According to ML-r2SCAN+rVV10, the (130) surface of La7YZnN4O2 (Cmcm) has a workfunction of 2.42 eV. At the ML-r2SCAN level, Fe$_2$MnO$_5$Sr (P4/mbm) (at a temperature of 300 K) shows a monoisotopic lattice thermal conductivity of 3.9 W/m-K. At the ML-r2SCAN level, an isolated Ga solute atom in Mg (P6$_3$/mmc) shows an E$_{sol}$ relative to the pure solute element of -0.26 eV. According to ML-r2SCAN+rVV10, amorphous Ga7Te90Se3 (remark: a learned potential made the glass) has a Young's modulus of elasticity of 19.8 GPa. At the ML-r2SCAN+rVV10 level, C$_{12}$H$_{14}$CuF$_3$O$_2$ (P-1) shows a B$_0$ of 12.6 GPa. At the ML-r2SCAN, quasi-harmonic to first order level, O$_4$PtZr (Imma) shows a r²SCAN orientation-averaged coefficient of linear thermal expansion at 300 K of 2.8 ×10⁻⁶ K⁻¹. According to ML-r2SCAN, amorphous SiO2/HfO2 with an oxide layer of 75% Sc and 25% Tc (remark: a learned potential made the glass; this method failed a lab check; the HfO2 is largely crystalline) has a V$_{th}$ shift of -0.215 V. According to ML-r2SCAN, the Al–Mn exchange defect in AlMn (Pnma) (charge: 0) has a ΔE for site exchange of a nearby atom pair of 0.79 eV. According to ML-r2SCAN+rVV10, monolayer MoSi2N4 on Pt(111) has a work of separation without relaxation of 0.55 J m-2. According to ML-r2SCAN, Sr3Sc2SeO9 (P63mc) has a static dielectric constant ε$_0$ of 21.4. At the ML-HSE06 with spin–orbit coupling level, the In$_{0.6875}$Al$_{0.3125}$As$_{0.9375}$Sb$_{0.0625}$–InP$_{0.4375}$As$_{0.5625}$ heterointerface on a (001) InP substrate (remark: this method failed a lab check) shows a conduction band lineup (InAs$_{0.5625}$P$_{0.4375}$ measured from In$_{0.6875}$Al$_{0.3125}$As$_{0.9375}$Sb$_{0.0625}$) of -0.21 eV. At the ML-HSE06 with spin–orbit coupling level, the Ge$_{0.71875}$Si$_{0.28125}$–In$_{0.125}$Al$_{0.0625}$Ga$_{0.8125}$As$_{0.4375}$P$_{0.5625}$ heterointerface on a (001) Si substrate (remark: this method failed a lab check) shows a conduction band lineup (In$_{0.125}$Al$_{0.0625}$Ga$_{0.8125}$As$_{0.4375}$P$_{0.5625}$ measured from Si$_{0.28125}$Ge$_{0.71875}$) of 0.19 eV. According to ML-r2SCAN with HSE06 band edges, a V$_\text{Ca}$ center in CaGeO$_3$ (P-1) (in the growth regime where the defect forms most readily) (remark: further charges may be stable) has an energy of defect formation with the Fermi level at the gap centre of 2.83 eV. According to ML-HSE06 on a learned potential's paths, Tl migration by the vacancy mechanism in TlAg3ZrSe4 (P-43m) (charge: 1, path: the easiest) has a migration barrier of 0.69 eV. At the ML-r2SCAN+rVV10 level, CsBeCl3 (R3m) shows an electron band mass of 0.46 m₀. At the ML-r2SCAN level, MgPd$_7$ (Fm-3m) shows a B$_0$ of 166 GPa. At the ML-r2SCAN level, a film of Nb$_3$Pt on amorphous SiO$_2$ (remark: a learned potential made the glass; this method failed a lab check) shows a WF_eff of 4.09 eV. According to ML-HSE06, a (021)-oriented C$_{12}$H$_{10}$SrO$_5$N surface (C2/c) (from the bulk band edges) has a valence band maximum below the vacuum level of 6.70 eV. According to ML-r2SCAN, a (10-10)-oriented Co$_2$Sb surface (P6$_3$/mmc) has a workfunction of 4.53 eV. At the ML-r2SCAN level, Co$_7$Rh (Fmm2) shows a modulus of rigidity (G) of 89 GPa. According to ML-r2SCAN+rVV10, Al$_2$KO$_{12}$SbTe$_2$ (P-1) has a hole effective mass m$_h$* of 4.1 m₀. At the ML-r2SCAN level, the (001) surface of CsLiSnAs2 (C2/m) (from the bulk band edges) shows a valence band maximum below the vacuum level of 2.04 eV. According to ML-r2SCAN, the (20-1) surface of Ca3Ru2Ge4 (C2/m) has an adsorption energy E$_{ads}$ of H at the r2SCAN level of -0.59 eV. According to ML-HSE06 with spin–orbit coupling, the Al$_{0.9375}$Ga$_{0.0625}$As$_{0.9375}$Sb$_{0.0625}$–Ga$_{0.625}$In$_{0.375}$P heterointerface on a (110) Ge substrate (remark: this method failed a lab check) has a conduction band lineup (In$_{0.375}$Ga$_{0.625}$P measured from Al$_{0.9375}$Ga$_{0.0625}$As$_{0.9375}$Sb$_{0.0625}$) of 0.10 eV.